# ML estimates for real and hypothetical materials

According to ML-DFT (r2SCAN), the (001) surface of SrBePF (P4/nmm) (from the bulk band edges) has an ionization potential of 3.08 eV. At the ML-r2SCAN with HSE06 band edges level, Zr on La's site in La2Hf2O7 (Fd-3m) (remark: further charges may be stable) shows a transition level above valence band (+1/0) of 4.85 eV. At the ML-r2SCAN+rVV10 level, Fe(110) in contact with YAlO$_3$(100) (orthorhombic perovskite structure) (remark: this method failed a lab check) shows a work of separation of 1.74 J/m². According to ML-r2SCAN+rVV10, I-42d AgGaS2(101) on Cmc21 HfGeTe4(010) (remark: this method failed a lab check) has a work of separation of 0.30 J/m². According to ML-DFT (PBEsol), Zr$_4$C$_3$P (P6$_3$/mmc) has a bulk modulus of 208 GPa. At the ML-r2SCAN with HSE06 band edges level, the Al$_\text{Hf}$ defect in Hf$_2$N$_2$Se (P6$_3$/mmc) (defect formation energy minimized over growth conditions) (remark: further charges may be stable) shows a formation energy with Fermi level in mid gap of 2.00 eV. According to ML-DFT (r2SCAN), Zn$_3$Ga$_2$SiMo$_6$W$_{12}$ (Pm$\bar{3}$) has a resistivity at 300 K of 26.5 μΩ cm. At the ML-DFT (r2SCAN) level, the Gd$_3$ZrTa$_2$C$_6$ (110) surface (P4$_2$nm) shows a surface energy of 1.37 J/m². According to ML-r2SCAN+rVV10, TlGeTa$_2$Te$_2$ (P6$_3$/mmc) has a predicted band gap of 0.00 eV. At the ML-r2SCAN+rVV10 level, Cmcm TiSi2(021) on R-3m NaErS2(0001) (remark: this method failed a lab check) shows a work of separation of 0.35 J/m². According to ML-r2SCAN+rVV10, Fe(110) in contact with CeO$_2$(111) (fluorite structure) (remark: this method failed a lab check) has a work of separation of 2.23 J/m². At the ML-r2SCAN+rVV10 with HSE06 band edges level, Fe(110) on MgO(110) (rock salt structure) shows an electron barrier of 2.78 eV. According to ML-r2SCAN with hybrid band edges, amorphous Si$_{0.7}$Y$_{0.3}$O$_{1.85}$ on top of GaSb (remark: a learned potential made the glass; this method failed a lab check) has an electron barrier of 3.24 eV. According to ML-hybrid DFT (HSE06), CaClF (P4/nmm) has an electronic permittivity of 2.79. According to ML-r2SCAN+rVV10, monolayer Bi2Te3 on RhTe2 has a unrelaxed work of separation of 0.32 J/m². At the ML-hybrid DFT (HSE06) level, CsSrScCl$_6$ (P$\bar{3}$1c) shows a predicted band gap of 5.91 eV. At the ML-DFT (r2SCAN) level, Zr$_2$IrCu (P2$_1$/m) shows a predicted band gap of 0.00 eV. At the ML-r2SCAN and r2SCAN+rVV10 level, ordered Mg$_{0.2}$Cd$_{0.8}$Te$_{0.2}$S$_{0.8}$ (I$\bar{4}$) shows an electronic permittivity of 5.49. At the ML-r2SCAN+rVV10 with HSE06 band edges level, a Ca$_3$WO$_6$(10$\bar{1}$) [P2$_1$/c]/GeO$_2$(100) [P4$_2$/mnm] junction, fit 2 shows a valence offset (film less substrate) of -0.24 eV. At the ML-r2SCAN+rVV10 level, amorphous Sn70Ge19Zn11 oxide (remark: a learned potential made the glass) shows a Young's modulus of 113 GPa. According to ML-DFT (r2SCAN), the neutral v$_\text{O}$ defect in Li$_2$CaSiO$_4$ (I$\bar{4}$2m) (O-rich regime) has a formation energy of 6.50 eV. According to ML-DFT (r2SCAN), glassy Sr$_{0.96}$W$_{0.04}$O$_{0.43}$N$_{0.43}$ (remark: a learned potential made the glass) has a static dielectric constant of 15.7. At the ML-DFT (r2SCAN) level, Cu5B5Se4S6 (P41212) shows a mean electron effective mass of 0.94 electron masses. According to ML-DFT (r2SCAN), amorphous Sc54Si46 oxynitride with 40% N (remark: a learned potential made the glass) has a formation energy of -2.51 eV/atom. At the ML-r2SCAN+U+rVV10 level, InBrCl$_2$ (P4$_2$/mnm) shows a predicted band gap of 2.82 eV. At the ML-DFT (r2SCAN) level, Ti$_5$O$_3$N$_4$ (C2/m) shows a predicted band gap of 0.00 eV. At the ML-DFT (r2SCAN) level, the Hf$_5$C$_4$H (100) surface (Pmma) shows a work function of 3.63 eV. According to ML-r2SCAN+rVV10 with HSE06 band edges, P63/mmc CuAlO2(10-10) on P-3m1 Hf2N2S(0001) has a valence offset (film less substrate) of -0.47 eV. According to ML-DFT (r2SCAN), the interface between PtSb and InAlP$_2$(001) has an interface energy of 0.60 J/m². At the ML-DFT (r2SCAN) level, Al$_2$Zn$_2$InGa$_{10}$Fe (I4/mcm) shows a formation energy of 0.06 eV per atom. According to ML-DFT (r2SCAN), glassy Ga$_{0.97}$Sc$_{0.03}$O$_{1.09}$N$_{0.27}$ (remark: a learned potential made the glass) has a predicted gap with tail states of 2.55 eV. According to ML-DFT (r2SCAN), Cr3InAsS2 (R-3m) has a bulk modulus of 66 GPa.